crystal	method	remark	barrier height ΦBn [eV]
Cu2As on top of O-terminated diamond(111)	ML-r2SCAN with HSE06 band edges	this method failed a lab check	3.9
YIn on AlGaN2(10-10)	ML-r2SCAN with HSE06 band edges	this method failed a lab check	1.8
LaNi3 on top of GaN(0001)	ML-r2SCAN with HSE06 band edges	this method failed a lab check	0.7
Sc2Pt on top of Ge(111)	ML-r2SCAN with HSE06 band edges	this method failed a lab check	0.3